Estimates from a network trained on simulations (not first-principles results).

compound & space group & method & ion-clamped dielectric constant (r²SCAN) \\
\hline
orthorhombic VOF3 & P212121 & ML-DFT (r2SCAN) & 2.8 \\